Estimated by a model fitted to DFT

With ML-predicted r²SCAN+rVV10, we obtain for a film of P63/mmc Ti2AlC (0001) on Fm-3m MgSe (100) (remark: this method failed a lab check: work of separation) an ideal work of separation of 2.1 J m⁻².
Calculations on a film of Cmce CoGe2 (110) on R-3m LiPb (11-20) with ML-predicted r²SCAN+rVV10 yield an ideal work of separation of 1.6 J m⁻².
With ML-predicted r²SCAN+rVV10, we obtain for I4/mcm Ta2Si(112) on P63/mmc MgMoN2(0001) (remark: this method failed a lab check: work of separation) an ideal work of separation of 3.2 J m⁻².
With ML-predicted r²SCAN+rVV10, we obtain for a film of P63/mmc ZrNi3 (0001) on P42/mnm CoGa3 (111) an ideal work of separation of 3.2 J m⁻².
With ML-predicted r²SCAN+rVV10, we obtain for a film of P63/mcm Ti5Si3 (10-10) on Pnma ZrGe (001) an ideal work of separation of 3.1 J m⁻².
Calculations on the KMgF3 (110)–CuZn (110) interface with ML-predicted r²SCAN+rVV10 (remark: this method failed a lab check: a work of adhesion's change between two substrates) yield an ideal work of separation of 0.4 J m⁻².
Calculations on a film of Pm-3m ErMg (111) on P6/mmm SrPd5 (11-21) with ML-predicted r²SCAN+rVV10 yield an ideal work of separation of 3.6 J m⁻².
With ML-predicted r²SCAN+rVV10, we obtain for a film of Pnma ZrGe (001) on Cmcm NiB (110) an ideal work of separation of 3.4 J m⁻².
Calculations on Pm-3m HoRh(100) on Pn-3m SiC2N4(100) with ML-predicted r²SCAN+rVV10 (remark: this method failed a lab check: work of separation) yield an ideal work of separation of 2.3 J m⁻².
Calculations on a film of P-3m1 AgScSe2 (10-10) on P63/mmc WSe2 (0001) with ML-predicted r²SCAN+rVV10 yield an ideal work of separation of 0.3 J m⁻².
Calculations on a film of Pbam Y4C5 (010) on P42/mnm TiO2 (110) with ML-predicted r²SCAN+rVV10 (remark: this method failed a lab check: work of separation) yield an ideal work of separation of 2.3 J m⁻².
Calculations on P6/mmm LaZn5(0001) on P-3m1 CaZn2P2(0001) with ML-predicted r²SCAN+rVV10 (remark: this method failed a lab check: work of separation) yield an ideal work of separation of 1.4 J m⁻².
With ML-predicted r²SCAN+rVV10, we obtain for a film of P42/mnm IrO2 (110) on P6/mmm LaGa2 (0001) an ideal work of separation of 4.4 J m⁻².
Calculations on a film of P42/mnm CoGa3 (111) on R-3m TlBiTe2 (0001) with ML-predicted r²SCAN+rVV10 (remark: this method failed a lab check: work of separation) yield an ideal work of separation of 0.8 J m⁻².
With ML-predicted r²SCAN+rVV10, we obtain for a film of Pm-3n V3Sb (100) on I41md NbAs (001) an ideal work of separation of 5 J m⁻².
Calculations on a film of P63/mmc Pt2Si3 (10-10) on P4/nmm LaCuOSe (102) with ML-predicted r²SCAN+rVV10 (remark: this method failed a lab check: work of separation) yield an ideal work of separation of 1.4 J m⁻².
With ML-predicted r²SCAN+rVV10, we obtain for the WO3 (010)–Co (0001) interface (remark: this method failed a lab check: a work of adhesion's change between two substrates) an ideal work of separation of 1 J m⁻².
With ML-predicted r²SCAN+rVV10, we obtain for a film of P6/mmm NbB2 (11-20) on P63mc GaN (10-10) (remark: this method failed a lab check: work of separation) an ideal work of separation of 2.7 J m⁻².
Calculations on a film of Fddd RuGa2 (001) on P63/mmc LaSeF (0001) with ML-predicted r²SCAN+rVV10 yield an ideal work of separation of 1 J m⁻².
With ML-predicted r²SCAN+rVV10, we obtain for a film of R-3m Y2C (0001) on Fm-3m Rb2O (111) (remark: this method failed a lab check: work of separation) an ideal work of separation of 0.3 J m⁻².
Calculations on I41/amd Sn(100) on Cmc21 WP2(010) with ML-predicted r²SCAN+rVV10 yield an ideal work of separation of 1.2 J m⁻².
Calculations on Pnnm InS(010) on F-43m AlSb(111)B with ML-predicted r²SCAN+rVV10 yield an ideal work of separation of 0.8 J m⁻².
Calculations on a film of Pm-3m NdHg (111) on P-3m1 PtTe2 (0001) with ML-predicted r²SCAN+rVV10 yield an ideal work of separation of 1.6 J m⁻².
With ML-predicted r²SCAN+rVV10, we obtain for F-43m InP(100) on R-3m CuInO2(11-20) an ideal work of separation of 1.2 J m⁻².
With ML-predicted r²SCAN+rVV10, we obtain for I4/mcm Ta2Si(211) on Fm-3m RbCl(110) (remark: this method failed a lab check: work of separation) an ideal work of separation of 0.6 J m⁻².
With ML-predicted r²SCAN+rVV10, we obtain for Cmcm SrSn(010) on P-3m1 MgBr2(0001) (remark: this method failed a lab check: work of separation) an ideal work of separation of 0.4 J m⁻².
Calculations on a film of Fm-3m ZrB12 (100) on I4/mcm Ir3Si (001) with ML-predicted r²SCAN+rVV10 yield an ideal work of separation of 5.3 J m⁻².
Calculations on a film of R-3 Mo3Te4 (10-11) on Fm-3m Al (100) with ML-predicted r²SCAN+rVV10 yield an ideal work of separation of 0.9 J m⁻².
Calculations on a film of Pm-3m NdB6 (111) on Pm-3m YPt3 (100) with ML-predicted r²SCAN+rVV10 yield an ideal work of separation of 3.2 J m⁻².
Calculations on a film of P63/mmc Pt2Si3 (0001) on I4/mmm Ba2ZrS4 (001) with ML-predicted r²SCAN+rVV10 (remark: this method failed a lab check: work of separation) yield an ideal work of separation of 1 J m⁻².
Calculations on a film of C2/m Pt3Si (10-1) on Fm-3m ScN (100) with ML-predicted r²SCAN+rVV10 (remark: this method failed a lab check: work of separation) yield an ideal work of separation of 2 J m⁻².
With ML-predicted r²SCAN+rVV10, we obtain for a film of Fm-3m Ir (111) on Fm-3m Rh (100) an ideal work of separation of 5.2 J m⁻².